ML-r2SCAN with HSE06's shift predicts that amorphous B62Ba38 oxynitride with 12% N (remark: a learned potential made the glass; this method failed a lab check) has an estimated Tauc optical gap of 5.20 eV.

ML-HSE06 predicts that monoclinic Ba8GdAuSe8 (C2/m) has an estimated energy band gap of 0.53 eV.

ML-r2SCAN predicts that the (10-1) monoclinic Ca2Zn3H10 surface (C2/m) has an E_vac − E_VBM of 5.86 eV.

ML-r2SCAN with HSE06 band edges predicts that NbPtSi in contact with Si (100), with interfacial Sb (remark: this method failed a lab check) has a Schottky barrier height for electrons of 0.48 eV.

ML-r2SCAN+rVV10 gives amorphous silicon phosphorus oxide (P/(Si+P) = 0.32) (remark: a learned potential made the glass) a formation energy E_f of -2.72 eV atom⁻¹.

ML-r2SCAN+rVV10 with HSE06 band edges gives P-3m1 Ge2Sb2Te5(0001) on R-3c CaCO3(21-34), fit 3 an E_v(Ge2Sb2Te5) - E_v(CaCO3) of 2.86 eV.

ML-HSE06 predicts that monoclinic YScI6 (C2) has an estimated energy band gap of 3.14 eV.

ML-PBEsol predicts that the (001) tetragonal HfTaN2 surface (I41/amd) has an E_vac − E_F of 2.66 eV.

ML-r2SCAN gives an AuSr electrode on ZrO2, with 7 O/nm² at the interface (remark: a learned potential made the glass) an unrelaxed work of separation of 3.03 J/m^2.

ML-r2SCAN predicts that Lu3Si5 in contact with 4H-SiC (000-1) has a specific interface energy γ_i of 1.28 J/m^2.

ML-r2SCAN gives V solute in Ti at 750 K a grain-boundary segregation free energy ΔG_seg of -0.24 eV.

ML-r2SCAN+rVV10 predicts that amorphous Al50Si36H10W4 oxide (remark: a learned potential made the glass) has a formation energy E_f of -2.94 eV atom⁻¹.

ML-r2SCAN+rVV10 with HSE06 band edges gives TiN(001) on Zr-ended CaZrO3(010) (orthorhombic perovskite structure) a Schottky barrier height for electrons of 1.41 eV.

ML-HSE06 + spin-orbit coupling gives the In0.375Ga0.625As0.875Sb0.125–AlGaAs (43.75% Al) heterointerface, coherently strained to (001)-oriented In0.5Al0.5As (remark: this method failed a lab check) an E_v(In0.375Ga0.625As0.875Sb0.125) - E_v(Al0.4375Ga0.5625As) of 0.24 eV.

ML-r2SCAN gives a dilute Hf dopant in Al an E_sol relative to the pure solute element of -1.09 eV.

ML-r2SCAN+U+rVV10 predicts that triclinic Cr6SiMo3Au2O21 (P1) (remark: without LO-TO splitting) has a highest Γ-point phonon frequency of 897 1/cm.